compound; symmetry; system; method; remark; result
Sn2Ca6PF; Fm-3m, #225; -; ML-HSE06; -; clamped-ion dielectric permittivity ε(∞) 13.9
Cmcm TaB(010) on Fm-3m HfO2(111); -; -; ML-r²SCAN+rVV10; this method failed a lab check; work of separation 2.40 J m-2
1L PdSe2 in contact with Ir(100); -; -; ML-r²SCAN+rVV10; -; work of adhesion W_adh for rigid separation 3.36 J m-2
Ni3Se; C2, #5; -; ML-HSE06; -; estimated energy band gap 0.00 eV
GaSb/Ga0.125Al0.875Sb (substrate: InAs(001)); -; -; ML-HSE06+SOC; this method failed a lab check; valence-band offset (GaSb minus Al0.875Ga0.125Sb) 0.39 eV
MnOF; C2/m, #12; -; ML-r²SCAN+U and HSE06; -; static dielectric constant κ 9.5
melt-quenched amorphous YSiTiOxNy (Y:Si:Ti = 49:48:3, O:N = 88:12); -; -; an ML model of a learned potential; -; mass density (ρ) 3.96 g/cm3
amorphous Sn75Ga10Zn8In7 oxide; -; -; ML-r²SCAN+rVV10; a learned potential made the glass; mass density (ρ) 6.47 g/cm3
InSr2O3Br(102); P4/nmm, #129; from the bulk band edges; ML-r²SCAN; -; E_vac − E_VBM 4.53 eV
BiCaSe2F; P4/nmm, #129; -; ML-r²SCAN+rVV10; -; hole effective mass 0.198 mₑ
hexagonal WSe2(0001) on cubic MgS(100); -; -; ML-r²SCAN+rVV10 with HSE06 band edges; -; valence-band offset (WSe2 minus MgS) 0.83 eV
cubic LaMg3(111)/cubic ZnSe(100); -; -; ML-r²SCAN+rVV10; this method failed a lab check; work of separation 1.84 J m-2
CaLa3Al6Ti4Si6O10; R3m; -; ML-r²SCAN; -; estimated energy band gap 0.00 eV
UCdSn2O6; Fm-3m, #225; -; ML-r²SCAN+U; -; estimated energy band gap 1.50 eV
Zn2SnSe4; I-4; Au on Zn's site, in the growth that favours it most; ML-r²SCAN+rVV10 with HSE06 band edges; further charges may be stable; E_form (EF at midgap) 0.90 eV
As2S3; P21/c; (11-1) surface, from the bulk band edges; ML-HSE06; -; E_vac − E_VBM 6.38 eV